monolayer SnO on Co(0001); ML-r²SCAN+rVV10 with HSE06 band edges (remark: this method failed a lab check); electron barrier 1.6 eV
monolayer α-In2Se3 (octahedral In down) on W(100); ML-r²SCAN+rVV10 with HSE06 band edges (remark: this method failed a lab check); electron barrier 0.1 eV
Bi (0001)/monolayer ZrSe$_{2}$ junction; ML-r²SCAN+rVV10 with HSE06 band edges (remark: this method failed a lab check); electron barrier 0.2 eV
ZrN (100)/monolayer GeS junction; ML-r²SCAN+rVV10 with HSE06 band edges (remark: this method failed a lab check); electron barrier 0.4 eV
HfN (100)/monolayer Bi$_{2}$Te$_{3}$ junction; ML-r²SCAN+rVV10 with HSE06 band edges (remark: this method failed a lab check); electron barrier -0.9 eV
NbN (100)/monolayer HfS$_{2}$ junction; ML-r²SCAN+rVV10 with HSE06 band edges (remark: this method failed a lab check); electron barrier 0.3 eV
Cr (110)/monolayer phosphorene junction; ML-r²SCAN+rVV10 with HSE06 band edges (remark: this method failed a lab check); electron barrier 0.6 eV
ZrSiS/monolayer α-In$_{2}$Se$_{3}$ (octahedral In down) junction; ML-r²SCAN+rVV10 with HSE06 band edges (remark: this method failed a lab check); electron barrier -0.2 eV
Rh (110)/monolayer PdS$_{2}$ junction; ML-r²SCAN+rVV10 with HSE06 band edges (remark: this method failed a lab check); electron barrier 0.9 eV
Pd (111)/monolayer arsenene junction; ML-r²SCAN+rVV10 with HSE06 band edges (remark: this method failed a lab check); electron barrier 1.0 eV
NiSi$_{2}$ (111)/monolayer GaSe junction; ML-r²SCAN+rVV10 with HSE06 band edges (remark: this method failed a lab check); electron barrier 1.2 eV
monolayer BiOBr on VSe2; ML-r²SCAN+rVV10 with HSE06 band edges (remark: this method failed a lab check); electron barrier 0.3 eV
RhTe$_{2}$/monolayer Bi$_{2}$Se$_{3}$ junction; ML-r²SCAN+rVV10 with HSE06 band edges (remark: this method failed a lab check); electron barrier -0.4 eV
monolayer SnSe on Au(111); ML-r²SCAN+rVV10 with HSE06 band edges (remark: this method failed a lab check); electron barrier 1.0 eV
Tl (10$\bar{1}$0)/monolayer WS$_{2}$ junction; ML-r²SCAN+rVV10 with HSE06 band edges (remark: this method failed a lab check); electron barrier 0.3 eV
Ti$_{3}$C$_{2}$Cl$_{2}$/monolayer GaTe junction; ML-r²SCAN+rVV10 with HSE06 band edges (remark: this method failed a lab check); electron barrier 1.0 eV